Estimates for ideal, clean interfaces

Calculations on hexagonal beryllium (10-10) on B2 YbIn (110) with ML-predicted r2SCAN+rVV10 yield an ideal work of separation of 2.3 J/m^2.
Calculations on cubic scandium trialuminide (111) on CsCl-type YAg (111) with ML-predicted r2SCAN+rVV10 yield an ideal work of separation of 2.2 J/m^2.
With ML-predicted r2SCAN+rVV10, we obtain for hexagonal technetium (10-10) on orthorhombic yttrium monosilicide (111) an ideal work of separation of 3.4 J/m^2.
Calculations on tetragonal VNi<sub>3</sub> (001) on tetragonal tungsten trioxide (001) with ML-predicted r2SCAN+rVV10 (remark: this method failed a lab check: work of separation) yield an ideal work of separation of 1.6 J/m^2.
With ML-predicted r2SCAN+rVV10, we obtain for Pm-3n V3Si(100) on Fm-3m Ir2P(111) an ideal work of separation of 4.8 J/m^2.
With ML-predicted r2SCAN+rVV10, we obtain for iridium (111) on an anatase-type titanium dioxide (001) substrate (remark: this method failed a lab check: a work of adhesion's change between two substrates) an ideal work of separation of 1.3 J/m^2.
With ML-predicted r2SCAN+rVV10, we obtain for tantalum (110) on a ceria (110) substrate (remark: this method failed a lab check: a work of adhesion's change between two substrates) an ideal work of separation of 3 J/m^2.
Calculations on chalcopyrite magnesium germanium arsenide (001) on cubic strontium fluoride (110) with ML-predicted r2SCAN+rVV10 yield an ideal work of separation of 0.5 J/m^2.
Calculations on rhombohedral KHoS<sub>2</sub> (10-14) on hexagonal lithium arsenide (10-10) with ML-predicted r2SCAN+rVV10 yield an ideal work of separation of 0.6 J/m^2.
With ML-predicted r2SCAN+rVV10, we obtain for tantalum nitride (10-10) (P-6m2) on orthorhombic nickel monosilicide (111) an ideal work of separation of 2.2 J/m^2.
Calculations on trigonal SrMg<sub>2</sub>N<sub>2</sub> (0001) on monoclinic vanadium pentoxide (001) with ML-predicted r2SCAN+rVV10 yield an ideal work of separation of 1.3 J/m^2.
Calculations on Immm LiC(011) on Fm-3m NaI(100) with ML-predicted r2SCAN+rVV10 yield an ideal work of separation of 0.3 J/m^2.
With ML-predicted r2SCAN+rVV10, we obtain for monoclinic neodymium diselenide (100) on B1 magnesium oxide (100) an ideal work of separation of 0.5 J/m^2.
With ML-predicted r2SCAN+rVV10, we obtain for face-centered cubic gold (100) on titanium disilicide (001) (Cmcm) an ideal work of separation of 2.7 J/m^2.
With ML-predicted r2SCAN+rVV10, we obtain for hexagonal rhenium (10-10) on β-BeO<sub>2</sub>H<sub>2</sub> (001) (remark: this method failed a lab check: work of separation) an ideal work of separation of 0.8 J/m^2.
With ML-predicted r2SCAN+rVV10, we obtain for nickel (111) on a beryllium aluminate (101) substrate (remark: this method failed a lab check: a work of adhesion's change between two substrates) an ideal work of separation of 1.4 J/m^2.